A fitted model's guesses for possibly hypothetical materials (not calculations):

We ran ML-r²SCAN on Ca3SiP4(011) [Pnma] and found that its IP is 3.79 eV.

We ran ML-r2SCAN+rVV10 on Sr3Sc2O6(11-23) [R-3c] and found that its IP is 4.32 eV.

We ran ML-r2SCAN+rVV10 on Ba3CaS4(201) [Cmmm] and found that its IP is 4.42 eV.

When GeSi3(011) [Pmma] is calculated with ML-r²SCAN, the IP is 4.99 eV.

When Y6Mg3O2N2H2Te6(1-22) [P-1] is calculated with ML-r²SCAN, the IP is 4.80 eV.

When ZnIn4As4Se(20-21) [P-6m2] is calculated with ML-r2SCAN+rVV10, the IP is 5.14 eV.

When Na4Cu6Mg2Al4S13(100) [I-42m] is calculated with ML-r²SCAN, the IP is 4.31 eV.

When Sr3ZrO6(100) [C2] is calculated with ML-r²SCAN, the IP is 3.47 eV.

When Sr2CaO3(012) [Fddd] is calculated with ML-r²SCAN, the IP is 3.83 eV.

When Zn3FeSn4P16O48(010) [P2] is calculated with ML-r²SCAN, the IP is 5.29 eV.

We ran ML-r²SCAN on the (0001) surface of SrSb2O6 [P63/mcm] and found that its IP is 4.91 eV.

When Li3Ca2PN4(001) [C2/m] is calculated with ML-r²SCAN, the IP is 2.48 eV.

When the (41-1) surface of MgWO4 (magnesium tungstate) [P2/c] is calculated with ML-r²SCAN, the IP is 7.72 eV.

We ran ML-r2SCAN+rVV10 on the (211) surface of ZnCa4Te5 [I-4] and found that its IP is 5.22 eV.

We ran ML-r²SCAN on the (001) surface of AmSbO4 [P-1] and found that its IP is 5.15 eV.

When Ba6CdSn(BO3)6(11-20) [R-3] is calculated with ML-r²SCAN, the IP is 3.73 eV.